Formula, Symmetry, Case, Method, Remark, Result
tungsten dinitride, P6422, Nb dopant on a W site (NbW), "an ML model of the study of a defect (r²SCAN, against HSE06's band edges)", further charges may be stable, "defect formation energy E_f (EF at midgap, most favorable chemical potentials) 1.6 eV"
RbOH·H2O, Cmc21, "N dopant on an O site (NO), optimal growth conditions for forming the defect", ML-r²SCAN with HSE06 band edges, further charges may be stable, ΔHf (EF = E_VBM + Eg/2) 2.9 eV
TlScS2, P212121, Mg dopant on a Sc site (MgSc), "an ML model of the study of a defect (r²SCAN+rVV10, against HSE06's band edges)", further charges may be stable, "defect formation energy E_f (EF at midgap, most favorable chemical potentials) -0.2 eV"
C12H21NO2, Cc, F interstitial (F(i)), "an ML model of the study of a defect (r²SCAN, against HSE06's band edges)", further charges may be stable, "defect formation energy E_f (EF at midgap, most favorable chemical potentials) 1.5 eV"
Cu2InAlS4, I-4, "Si on Al's site, in the growth that favours it most", ML-r²SCAN with HSE06 band edges, further charges may be stable, ΔHf (EF = E_VBM + Eg/2) 0.4 eV
LiScO2, P21/c, "Li vacancy, in the growth that favours it most", ML-r²SCAN with HSE06 band edges, further charges may be stable, ΔHf (EF = E_VBM + Eg/2) 0.0 eV
Cu2InAlSe4, I-4, interstitial H, "an ML model of the study of a defect (r²SCAN, against HSE06's band edges)", further charges may be stable, "defect formation energy E_f (EF at midgap, most favorable chemical potentials) 1.7 eV"
ordered Mg0.25Cd0.75Te, I-42m, "antisite Cd on the Mg sublattice (CdMg), optimal growth conditions for forming the defect", ML-r²SCAN+rVV10 with HSE06 band edges, further charges may be stable, ΔHf (EF = E_VBM + Eg/2) 0.0 eV
Hf2RhIrAs2, Pm, "C dopant on an As site (CAs), optimal growth conditions for forming the defect", ML-r²SCAN with HSE06 band edges, further charges may be stable, ΔHf (EF = E_VBM + Eg/2) 5.1 eV
SrHfSnS5, C2/m, "Sr on Hf's site, in the growth that favours it most", ML-r²SCAN with HSE06 band edges, further charges may be stable, ΔHf (EF = E_VBM + Eg/2) 2.3 eV
PbCO3, Pnma, "Na on Pb's site, in the growth that favours it most", ML-r²SCAN with HSE06 band edges, further charges may be stable, ΔHf (EF = E_VBM + Eg/2) -0.2 eV
Al2Si2Se7, P21/c, "vacant Al site (VAl), optimal growth conditions for forming the defect", ML-r²SCAN with HSE06 band edges, further charges may be stable, ΔHf (EF = E_VBM + Eg/2) 0.8 eV